Estimates only: a machine-learned model predicted what each named method would give, and no value below is a calculation or measurement. Some random noise has been added.

Surrogate DFT-HSE06 puts the association energy for neutral pair from neutral constituents (positive means attraction) for interstitial Na next to interstitial W in monoclinic ZrO2 (P21/c) at 0.36 eV.
Turning to the Sr_Hf-v_Hf complex in ordered Hf₀.₅Zr₀.₅O₂ (No. 7, chemically ordered alloy), the surrogate DFT-HSE06 binding energy Eb (isolated defects minus complex) for neutral pair from neutral constituents amounts to 0.19 eV.
Going by surrogate DFT-HSE06, the binding energy (positive if they attract) (between neutral defects) for V_Ti–Pt_Ti in anatase (TiO2) should be about 0.54 eV.
For a Sn substitutional on Si neighboring N in an interstitial position in 3C-silicon carbide, surrogate DFT-HSE06 gives the binding energy (positive if they attract) (between neutral defects) as 0.6 eV.
With exchange and correlation described by surrogate DFT-HSE06, the pairing energy (positive if bound) for neutral pair from neutral constituents for a complex of substitutional magnesium on the hafnium site and a titanium interstitial defect in ferroelectric orthorhombic hafnium oxide is 7.05 eV.
Within the surrogate DFT-HSE06 approximation, the binding energy (energy cost of separating the pair) for neutral pair from neutral constituents for the vacancy-magnesium pair (V_B–Mg_B) in h-boron nitride (P63/mmc) takes the value 3.2 eV.
For Pt_C–Liᵢ in cubic diamond (carbon), surrogate DFT-HSE06 gives the binding energy (positive if they attract) (between neutral defects) as 3.4 eV.
Within the surrogate DFT-HSE06 approximation, the binding energy Eb (> 0 is attractive) for neutral defects for the Scᵢ-Y_W complex in 2H-tungsten disulfide takes the value about 2.02 eV.
For reference, the surrogate DFT-HSE06 complex binding energy (positive if bound) for neutral defects for the Si_O–S_i pair in anatase TiO2 is 2.3 eV.
Surrogate DFT-HSE06 binding energy for neutral pair from neutral constituents (positive means attraction) for As on Al's site next to Li on Al's site in α-Al2O3 (R-3c): 6.72 eV.
What does surrogate DFT-HSE06 give for the association energy (> 0 is attractive) for neutral pair from neutral constituents of Ta on the Al site complexed with P on the O site (Ta(Al)–P(O)) in alpha-Al₂O₃ (R3̄c)? 5.4 eV.
Note that the surrogate DFT-HSE06 association energy (neutral defects, positive = bound) for a defect pair of carbon at the hafnium position and silicon at the oxygen position in o-hafnia (Pca21) is 3.0 eV.
With the surrogate DFT-HSE06 functional, the binding energy of the complex (positive if bound) for neutral pair from neutral constituents for a pair made of a substitutional Sb impurity at the O site and a substitutional Si impurity at the O site (Sb_{O}–Si_{O}) in B4 OZn works out to about 1.89 eV.
